Neural-network predictions.

M'-fergusonite TaErO4 by ML-r2SCAN0 => static relative permittivity 15.0
monoclinic Ta2Cu3Tl3S8 (C2, #5) by ML-r2SCAN and r2SCAN+rVV10 => static relative permittivity 14.4